Estimated by a model fitted to DFT

Compound; Symmetry; System; Functional; Result
cubic BAs; F-43m; Na_B-V_B pair; surrogate HSE06; energy lowering upon pairing, Na_B(0) + v_B(0) → Na_B–v_B(0) 1.92 eV
bixbyite In2O3; -; first-neighbour pair formed by the Ta-on-In substitution and the F-on-O substitution; ML-HSE06; binding energy when E_F lies at the host's own trapped hole's level -0.84 eV
zinc-blende GaP; -; As on P's site next to Sr on Ga's site; estimated HSE06; neutral binding energy 0.1 eV
wurtzite ZnO; P63mc; Sc-on-Zn substitution and Na at a site normally held by Zn on neighbouring sites; ML-estimated HSE06; complex binding energy for total charge 0 0.55 eV
Hf0.5Zr0.5O2 in hafnia's polar orthorhombic form, with Hf and Zr in alternate (001) planes; -; carbon on the oxygen site next to cadmium in place of one hafnium atom; ML-HSE06; binding energy evaluated at the conduction band's bottom -0.57 eV
monoclinic HfO2; P21/c; nearest-neighbour configuration of substitutional Be on the Hf site and a single Li interstitial; estimated HSE06; pair binding energy at total charge +2 0.99 eV
beta-Si3N4; P63/m; nearest-neighbor pair of a scandium atom occupying a silicon site and arsenic on the nitrogen site; ML-estimated HSE06; energy released by the reaction As_N(+1) + Sc_Si(-1) → As_N–Sc_Si(0) 0.97 eV
α-GaN; -; first-neighbour pair formed by a vacancy left by a missing N atom and substitutional S on the N site; surrogate HSE06; binding energy with the Fermi level at the conduction band's bottom 1.03 eV
silicon; -; complex of P on the Si site and a Mn interstitial; ML-HSE06; complex binding energy for total charge +2 -0.32 eV
C-type Y2O3; -; Mn_Y-S_O pair; estimated HSE06; binding energy of the pair in charge state 0 1.18 eV
4H-SiC; -; P_C-V_C complex; ML-predicted HSE06; Fermi-level-dependent binding energy at mid-gap 0.46 eV
In0.5Ga0.5As, with In and Ga in alternate (001) planes (the real alloy is mostly random); -; Li on In's site next to a vacancy of In; ML-HSE06; binding energy (positive if they attract) (Li_In(0) + v_In(0) → Li_In–v_In(0)) 0.93 eV
zinc-blende ZnTe; -; nitrogen substituting for tellurium beside an As_Te substitution; ML-estimated HSE06; complex binding energy, As_Te(-1) + N_Te(-1) → As_Te–N_Te(-2) -0.17 eV
cubic diamond (C); -; one Cl atom in place of a host C atom immediately neighbouring substitutional Al on the C site; surrogate HSE06; complex binding energy for total charge 0 2.42 eV
orthorhombic Si2N2O; -; Ta on Si's site next to a vacancy of Si; estimated HSE06; binding energy (positive if they attract) (Ta_Si(+1) + v_Si(-3) → Ta_Si–v_Si(-2)) 3.33 eV
α-quartz SiO2; -; extra N atom between lattice sites in the first coordination shell of interstitial F; estimated HSE06; fixed-charge binding energy (q = +1) 2.52 eV
zinc-blende AlAs; -; nearest-neighbor pair of titanium replacing an aluminum atom and strontium on the aluminum site; ML-predicted HSE06; energy lowering upon pairing, Sr_Al(0) + Ti_Al(+1) → Sr_Al–Ti_Al(+1) 0.3 eV
diamond-cubic germanium; -; complex formed by substitutional B and vanadium at an interstitial site; estimated HSE06; binding energy (> 0 is attractive) for neutral defects 1.11 eV
cuprite (Cu2O); -; W on Cu's site next to interstitial K; ML-predicted HSE06; binding energy for E_F pinned at the valence band's top -0.47 eV
InGaZnO4; P2/m; Al on In's site next to Hf on In's site, an ordered alloy; estimated HSE06; energy lowering upon pairing, Al_In(0) + Hf_In(+1) → Al_In–Hf_In(+1) 0.09 eV
β-Ga2O3; -; Ag atom occupying a Ga site paired with a H atom at an interstitial site; estimated HSE06; binding energy in the neutral charge state 3.67 eV
ceria (CeO2); Fm-3m; nearest-neighbour pair of substitutional Cl on the O site and an interstitial Cr atom; ML-HSE06; complex binding energy for total charge 0 0.45 eV
corundum (Al2O3); -; nearest-neighbor pair of a Ni atom at an interstitial site and Ga on the Al site; estimated HSE06; binding energy (positive if they attract) (Ga_Al(0) + Ni_i(+1) → Ga_Al–Ni_i(+1)) 0.11 eV
h-BN; -; F_N-Ti_B pair; estimated HSE06; pair binding energy (F_N(+1) + Ti_B(0) → F_N–Ti_B(+1)) 2.73 eV